However they are worded, all statements below give machine-learned estimates of the named method's results, not calculations or measurements. Some random noise has been added.

Within the ML-predicted r2SCAN approximation, the interfacial dopant segregation energy for interstitial Cr in the interfacial region of Cr3Ge/SiGe(001) (remark: an idealized interface) takes the value -3.0 eV.
For a system consisting of the Pb(001)/NiSi(011) (MnP structure) interface with B at 12.1 atoms per nm² (remark: not checked against measurements), the ML-predicted r2SCAN relaxed work of separation (cost per unit area of detaching the film, with the impurity on the more favourable face) is 0.6 J/m².
Result for Mo(110) on Sr-ended orthorhombic perovskite-type SrZrO3(101) with Si at 0.89 monolayer coverage between them (remark: not checked against measurements), ML-predicted r2SCAN level, relaxed film-substrate work of separation: 1.0 J/m².
With ML-predicted r2SCAN, the segregation energy (minimum dopant energy over interface sites minus its energy within the semiconductor) for the B interstitial at the interface of Li on Si(001) (remark: an idealized interface) is about -3.2 eV.
For the relaxed work of adhesion for Ir(111) on RuO2(101) (rutile structure) with Cr at an areal density of 8.2 nm^-2 trapped beneath the film (remark: not checked against measurements), the ML-predicted r2SCAN value is 2.9 J/m².
ML-predicted r2SCAN dopant segregation energy (positive if the dopant prefers the semiconductor interior to every interface site) for an extra Na atom between lattice sites at the plane of contact between VSi2 (CrSi2 type) and Ge(110) (remark: an idealized interface): about -1.5 eV.
In ML-predicted HSE06, the total cluster binding energy associated with a cluster of one C and one Ge substituted next to a vacancy in silicon (remark: all defects neutral) is about 0.6 eV.
Checked the ML-predicted HSE06 pairwise binding energy for the defect formed when a single P vacancy captures the Pd interstitial in zinc-blende GaP (remark: all defects neutral) and got 3.3 eV.
For the complex binding energy (sum of the two neutral formation energies minus that of the neutral pair) for an extra Sc atom between lattice sites directly beside Se on the Si sublattice in SiGe, the ML-predicted HSE06 value is about 1.5 eV.
Method: ML-predicted HSE06; property: neutral-pair binding energy; structure: Hf at an interstitial site in the first coordination shell of a single Fe interstitial in Ge (Fd-3m); value: 1.47 eV.
Here the interfacial work of separation for the In(101)/SrO(001) (rock salt structure) interface after the addition of 11.8 Ti atoms per square nanometre (remark: this method failed a lab check: a work of adhesion's change between two substrates) is given by ML-predicted r2SCAN+rVV10 as 1.63 J/m2.
